Estimated by a model fitted to DFT

| crystal | symmetry | case | theory | result |
|---|---|---|---|---|
| HfSiO4 | I41/amd | Ti occupying one Hf site paired with S substituting for O at nearest-neighbour distance | ML-predicted HSE06 | complex binding energy, S_O(+4) + Ti_Hf(0) → S_O–Ti_Hf(+4) 1.12 eV |
| baddeleyite-type HfO2 | - | nearest-neighbour pair of the Na interstitial and P occupying one Hf site | ML-estimated HSE06 | neutral-state association energy 2.58 eV |
| alpha-quartz SiO2 | - | Sr at a site normally held by Si with an interstitial Li atom as its nearest neighbour | estimated HSE06 | binding energy for E_F pinned at the conduction band's bottom 0.83 eV |
| 4H-SiC | - | single Al atom replacing C immediately neighbouring B occupying one Si site | ML-predicted HSE06 | binding energy (positive if they attract) (Al_C(+1) + B_Si(-1) → Al_C–B_Si(0)) 2.09 eV |